Calculated results with some random noise added

{"formula": "zinc blende GaAs", "sg": "F-43m", "case": "Sn replacing Ga neighboring S replacing As (SnGa–SAs)", "xc": "approximate hybrid DFT (HSE06)", "Eb (energy released on pairing) for S_As[+] + Sn_Ga[+] + 2 e⁻ -> (S_As-Sn_Ga)[0] [eV]": 0.27}
{"formula": "zinc blende GaSb", "case": "interstitial Hf (Hf_i) diffusion, 1+ charge state, unpaired electrons: 3", "xc": "approximate hybrid DFT (HSE06)", "remark": "If the spin changes on the way, to 1 unpaired electrons, the barrier in r2SCAN could be as low as 1.19 eV", "Em (3D) [eV]": 1.61}
{"formula": "zinc-blende InP", "sg": "F-43m", "case": "N on P's site next to S on P's site", "xc": "approximate hybrid DFT (HSE06)", "Eb (energy released on pairing) for neutral defects [eV]": 0.2}
{"formula": "hexagonal GaN", "case": "F replacing N neighboring C replacing Ga (FN–CGa)", "xc": "approximate hybrid DFT (HSE06)", "(2+/3+) triple donor level above the valence band [eV]": 2.35}
{"formula": "zinc blende ZnTe", "case": "migration of the Be_Zn–V_Zn pair, 2- charge state", "xc": "approximate hybrid DFT (HSE06)", "Em (3D) [eV]": 1.58}
{"formula": "monoclinic ZrO2", "sg": "P2_1/c", "case": "F in an interstitial position neighboring F in an interstitial position (F_i–F_i)", "xc": "approximate hybrid DFT (HSE06)", "remark": "the host may rearrange around F_i–F_i(0); the host may rearrange around F_i(0); F_i can rearrange into a lower defect", "Eb (energy released on pairing) for F_i[0] + F_i[0] -> (F_i-F_i)[0] [eV]": 1.95}
{"formula": "zinc blende BN", "case": "interstitial Mo (Mo_i) diffusion, 2+ charge state", "xc": "approximate DFT (r2SCAN)", "Em (3D) [eV]": 1.82}
{"formula": "wurtzite AlN", "sg": "P6_3mc", "case": "Y replacing Al neighboring Ca replacing Al (YAl–CaAl)", "xc": "approximate hybrid DFT (HSE06)", "Eb (energy released on pairing) for EF at the VBM [eV]": -0.28}
{"formula": "m-HfO2", "case": "W replacing Hf neighboring La replacing Hf (WHf–LaHf)", "xc": "approximate hybrid DFT (HSE06)", "Eb (energy released on pairing) for La_Hf[-] + W_Hf[-] -> (La_Hf-W_Hf)[2-] [eV]": -0.06}
{"formula": "C", "sg": "Fd-3m", "case": "In migration by the vacancy mechanism, diamond-cubic, on C's site, paired with a vacancy of C, charge +1", "xc": "approximate DFT (r2SCAN)", "remark": "At the highest saddle the closed shell isn't the lowest electronic state", "Em (3D) [eV]": 11.02}
{"formula": "zinc blende AlAs", "case": "As vacancy neighboring Si replacing Al (VAs–SiAl)", "xc": "approximate hybrid DFT (HSE06)", "remark": "Si_Al–v_As can rearrange into a lower defect", "Eb (energy released on pairing) for neutral defects [eV]": 1.31}
{"formula": "zinc blende SiGe", "sg": "F-43m", "case": "H in an interstitial position neighboring Ga replacing Si (H_i–Ga_Si), ordered alloy", "xc": "approximate hybrid DFT (HSE06)", "Eb (energy released on pairing) for neutral defects [eV]": 2.3}
{"formula": "tetragonal O4 Si1 Zr1", "sg": "I4_1/amd", "case": "H in an interstitial position neighboring F replacing O (H_i–F_O)", "xc": "approximate hybrid DFT (HSE06)", "Eb (energy released on pairing) for F_O[+] + H_i[-] -> (F_O-H_i)[0] [eV]": 1.91}
{"formula": "α-Al2O3", "sg": "R-3c", "case": "C on Al's site next to interstitial O", "xc": "approximate hybrid DFT (HSE06)", "(-/+) transition level above the valence band [eV]": 3.04}
{"formula": "4H-SiC", "case": "C vacancy neighboring F replacing C (VC–FC)", "xc": "approximate hybrid DFT (HSE06)", "Eb (energy released on pairing) for EF at the VBM [eV]": -1.87}
{"formula": "2H-MoS2", "sg": "P63/mmc", "case": "N on S's site next to a vacancy of Mo", "xc": "approximate hybrid DFT (HSE06)", "remark": "the host may rearrange around N_S–v_Mo(-3); N_S–v_Mo(-3) may not be converged; N_S–v_Mo can rearrange into a lower defect; v_Mo(-3) may not be converged", "Eb (energy released on pairing) for EF at the CBM [eV]": -0.21}
{"formula": "MgO", "sg": "Fm-3m", "case": "Ga on Mg's site next to Sc on Mg's site", "xc": "approximate hybrid DFT (HSE06)", "Eb (energy released on pairing) for neutral defects [eV]": 1.51}
{"formula": "rutile GeO2", "case": "interstitial S (S_i) diffusion, neutral charge state", "xc": "approximate hybrid DFT (HSE06)", "migration barrier height along [0 0 1] [eV]": 0.82}
{"formula": "HfSiO4", "sg": "I41/amd", "case": "Sn migration by the interstitial mechanism, zircon-type, charge 0", "xc": "approximate DFT (r2SCAN)", "remark": "The lowest form's or the saddle's largest moves, in the smaller cell and then in HSE06, add up to over 0.8 Å, so HSE06's value is less sure", "migration barrier height along [0 0 1] [eV]": 0.47}
{"formula": "β-Si3N4", "case": "N vacancy neighboring Ti replacing Si (VN–TiSi)", "xc": "approximate hybrid DFT (HSE06)", "Eb (energy released on pairing) for EF at midgap [eV]": 1.97}
{"formula": "zinc blende ZnSe", "sg": "F-43m", "case": "Se vacancy neighboring In replacing Zn (VSe–InZn)", "xc": "approximate hybrid DFT (HSE06)", "Eb (energy released on pairing) for neutral defects [eV]": 1.42}
{"formula": "Ge-I", "case": "Bi on a lattice site neighboring As on a lattice site (BiGe–AsGe)", "xc": "approximate hybrid DFT (HSE06)", "Eb (energy released on pairing) for EF at the CBM [eV]": -0.14}
{"formula": "diamond cubic Si", "sg": "Fd-3m", "case": "N in an interstitial position (N_i)", "xc": "approximate hybrid DFT (HSE06)", "(-/0) acceptor level above the valence band [eV]": 0.97}
{"formula": "bixbyite Sc2O3", "case": "interstitial P (P_i) diffusion, 5+ charge state", "xc": "approximate hybrid DFT (HSE06)", "remark": "r2SCAN's barrier changed by -0.66 eV from the smaller supercell to the larger, so it may not be converged in the cell's size", "Em (3D) [eV]": 2.04}